# Output of a DFT surrogate for materials that may not exist

We ran ML-r2SCAN+rVV10 with HSE06 band edges on C2/m MgMoO4(110) on C2/m AlNbO4(001) and found that its valence band offset of MgMoO₄ with respect to AlNbO₄ is 0.01 eV. When orthorhombic GeS(100) covered by rhombohedral BaNiF₆(112̄0) is calculated with ML-r2SCAN+rVV10 with HSE06 band edges, the valence band offset of BaNiF₆ with respect to GeS is -3.35 eV. When cubic ZnAl₂S₄(110) covered by orthorhombic Pb₃O₄(100) is calculated with ML-r2SCAN+rVV10 with HSE06 band edges, the valence band offset of Pb₃O₄ with respect to ZnAl₂S₄ is -0.11 eV. When Pm-3m KZnF3(110) on Fd-3m Si(100), fit 4 is calculated with ML-r2SCAN+rVV10 with HSE06 band edges, the valence band offset of KZnF₃ with respect to Si is -4.34 eV. When rhombohedral KNdTe₂(101̄1) covered by hexagonal AcBr₃(112̄0) is calculated with ML-r2SCAN+rVV10 with HSE06 band edges (remark: 4f levels left out), the valence band offset of AcBr₃ with respect to KNdTe₂ is -2.60 eV. When cubic K₃AuO(110) covered by orthorhombic BaMgF₄(010), lattice match 2 is calculated with ML-r2SCAN+rVV10 with HSE06 band edges, the valence band offset of BaMgF₄ with respect to K₃AuO is -6.35 eV. When orthorhombic CdP₂(100) covered by cubic NaBr(100) is calculated with ML-r2SCAN+rVV10 with HSE06 band edges, the valence band offset of NaBr with respect to CdP₂ is -2.55 eV. We ran ML-r2SCAN+rVV10 with HSE06 band edges on rhombohedral NaInSe₂(011̄2) covered by cubic BaO(100) and found that its valence band offset of BaO with respect to NaInSe₂ is 1.14 eV. We ran ML-r2SCAN+rVV10 with HSE06 band edges on cubic ScF₃(110) covered by tetragonal Cu₂S(101) and found that its valence band offset of Cu₂S with respect to ScF₃ is 5.45 eV. When orthorhombic Ta₃N₅(001) covered by cubic Cs₂TeBr₆(100) is calculated with ML-r2SCAN+rVV10 with HSE06 band edges, the valence band offset of Cs₂TeBr₆ with respect to Ta₃N₅ is -1.23 eV. We ran ML-r2SCAN+rVV10 with HSE06 band edges on orthorhombic BaZnOS(001) covered by monoclinic LaTaO₄(001) and found that its valence band offset of LaTaO₄ with respect to BaZnOS is -2.00 eV. When P-3m1 La2O2Se(0001) on Fd-3m Si(100) is calculated with ML-r2SCAN+rVV10 with HSE06 band edges, the valence band offset of La₂O₂Se with respect to Si is -1.64 eV. We ran ML-r2SCAN+rVV10 with HSE06 band edges on orthorhombic Cu₂MgSiS₄(010) covered by rhombohedral NdAlO₃(0001) (remark: 4f levels left out) and found that its valence band offset of NdAlO₃ with respect to Cu₂MgSiS₄ is -2.33 eV. When Pnma CaTiO3(010) on I4/mmm K2MgH4(001) is calculated with ML-r2SCAN+rVV10 with HSE06 band edges, the valence band offset of CaTiO₃ with respect to K₂MgH₄ is -0.62 eV. We ran ML-r2SCAN+rVV10 with HSE06 band edges on I41/a SrWO4(001) on P-3m1 Ag2BaS2(0001) and found that its valence band offset of SrWO₄ with respect to Ag₂BaS₂ is -2.96 eV. When Pmna PdP2O6(010) on Pna21 CdP2(100) is calculated with ML-r2SCAN+rVV10 with HSE06 band edges, the valence band offset of PdP₂O₆ with respect to CdP₂ is -1.75 eV. We ran ML-r2SCAN+rVV10 with HSE06 band edges on rhombohedral CuAlO₂(011̄2) covered by tetragonal CdGeAs₂(110) and found that its valence band offset of CdGeAs₂ with respect to CuAlO₂ is 1.23 eV. We ran ML-r2SCAN+rVV10 with HSE06 band edges on R-3m La2GeI2(0001) on I41/a SrAu2O4(112), fit 2 and found that its valence band offset of La₂GeI₂ with respect to SrAu₂O₄ is 1.63 eV. We ran ML-r2SCAN+rVV10 with HSE06 band edges on orthorhombic Ba₂ZnAs₂(110) covered by cubic InAs(110) and found that its valence band offset of InAs with respect to Ba₂ZnAs₂ is -0.53 eV. When rhombohedral Ba₃As₂O₈(011̄5) covered by trigonal HfS₂(0001) is calculated with ML-r2SCAN+rVV10 with HSE06 band edges, the valence band offset of HfS₂ with respect to Ba₃As₂O₈ is 1.12 eV. We ran ML-r2SCAN+rVV10 with HSE06 band edges on orthorhombic SrGd₂O₄(001) covered by monoclinic Al₂O₃(100) (remark: 4f levels left out) and found that its valence band offset of Al₂O₃ with respect to SrGd₂O₄ is -0.73 eV. When P42/nmc ZrO2(001) on P212121 Ag2GeO3(010), fit 2 is calculated with ML-r2SCAN+rVV10 with HSE06 band edges, the valence band offset of ZrO₂ with respect to Ag₂GeO₃ is -1.76 eV. We ran ML-r2SCAN+rVV10 with HSE06 band edges on cubic KI(110) covered by orthorhombic LaCrO₃(110) and found that its valence band offset of LaCrO₃ with respect to KI is 0.20 eV. When P21/c As2S3(010) on R-3 NiTiO3(10-11) is calculated with ML-r2SCAN+rVV10 with HSE06 band edges, the valence band offset of As₂S₃ with respect to NiTiO₃ is 0.96 eV. When cubic CaS(100) covered by tetragonal Ba₂PbO₄(110) is calculated with ML-r2SCAN+rVV10 with HSE06 band edges, the valence band offset of Ba₂PbO₄ with respect to CaS is -1.13 eV. We ran ML-r2SCAN+rVV10 with HSE06 band edges on tetragonal MgAs₄(103) covered by tetragonal MgF₂(100) and found that its valence band offset of MgF₂ with respect to MgAs₄ is -6.33 eV. We ran ML-r2SCAN+rVV10 with HSE06 band edges on orthorhombic RuAs₂(101) covered by tetragonal Ba₃TiS₅(001) and found that its valence band offset of Ba₃TiS₅ with respect to RuAs₂ is -0.61 eV. We ran ML-r2SCAN+rVV10 with HSE06 band edges on Cc Cu2SiSe3(010) on P63/mmc WSe2(0001), fit 2 and found that its valence band offset of Cu₂SiSe₃ with respect to WSe₂ is -0.44 eV. When cubic AlAs(110) covered by tetragonal SnO₂(110) is calculated with ML-r2SCAN+rVV10 with HSE06 band edges, the valence band offset of SnO₂ with respect to AlAs is -2.50 eV. When Pnnm OsP2(101) on F-43m CdS(100) is calculated with ML-r2SCAN+rVV10 with HSE06 band edges, the valence band offset of OsP₂ with respect to CdS is 1.02 eV. When tetragonal BaAl₂Te₄(100) covered by cubic NaCl(100) is calculated with ML-r2SCAN+rVV10 with HSE06 band edges, the valence band offset of NaCl with respect to BaAl₂Te₄ is -2.41 eV. We ran ML-r2SCAN+rVV10 with HSE06 band edges on cubic BAs(100) covered by orthorhombic GeSe(100), lattice match 2 and found that its valence band offset of GeSe with respect to BAs is -0.58 eV.